gadolinia (1 1 1) surface (Ia-3), from the bulk band edges; ML-HSE06 hybrid DFT; ionization energy 6.59 eV
LaZr2Ag3 (Pm); ML-r2SCAN meta-GGA; plasma frequency 2.63 eV
crystalline W3TaC4 on amorphous HfO2 with 4.5 O/nm² between them; ML-r2SCAN meta-GGA (remark: a learned potential made the glass); work of adhesion Wad for rigid separation 3.11 J/m²
Mg2Nb7SnC3 (Pmm2); ML-r2SCAN meta-GGA; bulk modulus K 155 GPa
KNiBr3 (10-10) surface (P6_3/mmc); ML-r2SCAN+U; surface energy γ 0.12 J/m²
Na2CeMgSe4 (P2/m); ML-r2SCAN meta-GGA; predicted E_gap 0.96 eV
Pd(100)/ML ZrS3 contact; ML-r2SCAN+rVV10; work of adhesion W_adh for rigid separation 2.33 J/m²
Zn2SnSiAs4 (I-4), substitutional Sb on the Sn site, growth conditions most conducive to defect formation; ML-r2SCAN with HSE06 band edges (remark: further charges may be stable); ΔHf (EF = E_VBM + Eg/2) 0.74 eV
La5Ge3 (I4_122); ML-r2SCAN meta-GGA; plasma frequency 1.62 eV
copper cadmium germanium sulfide (1 0 0) surface (Pna2_1), from the bulk band edges; ML-HSE06 hybrid DFT; ionization energy 5.91 eV
amorphous Sc40Si30Al17Y13 oxide; ML-HSE06 hybrid DFT (remark: a learned potential made the glass); predicted gap with tail states 5.51 eV
CdHf(BO3)2 (R-3); ML-PBE0; predicted E_gap 6.62 eV
junction between InxAl1−xAs (x = 0.1875) and GaAs1−xPx (x = 0.6875) grown on GaAs(001); ML-HSE06 with spin–orbit coupling (remark: this method failed a lab check); ΔEv (In0.1875Al0.8125As relative to GaAs0.3125P0.6875) -0.19 eV
LaMg24Be7O32 (Cm); ML-evGW0; predicted E_gap 2.38 eV
amorphous HfSiO4 covered by crystalline IrNi; ML-r2SCAN meta-GGA (remark: a learned potential made the glass; this method failed a lab check); WF_eff 5.20 eV
Be2CuP3Ir4Pt5 (1 0 1) surface (P4/mmm); ML-r2SCAN meta-GGA; vacuum work function 4.99 eV
Ca3GeTe4 (Pmn2_1); ML-r2SCAN+rVV10; bulk modulus K 38.3 GPa
LaHoNbCu3O10 (R-3); ML-r2SCAN meta-GGA; effective mass of electrons 3.6 mₑ
MnB (P-6m2); ML-r2SCAN meta-GGA; average linear thermal expansion coefficient at room temperature 7.1 ×10⁻⁶ K⁻¹
Cr3Al on amorphous Al2O3; ML-r2SCAN meta-GGA (remark: a learned potential made the glass; this method failed a lab check); WF_eff 3.90 eV
Fe3Cu on amorphous ZrO2; ML-r2SCAN meta-GGA (remark: a learned potential made the glass); work of adhesion Wad for rigid separation 1.71 J/m²
Ba3SrSc2Nb2O12 (P21/m); ML-r2SCAN meta-GGA; high-frequency dielectric constant ε∞ 4.75
TaO2(100) with a Th(111) overlayer; ML-r2SCAN+rVV10 (remark: this method failed a lab check); interfacial work of separation 2.38 J/m²
Ni3Mn3V4O16 (C2); ML-HSE06 hybrid DFT; high-frequency dielectric constant ε∞ 4.72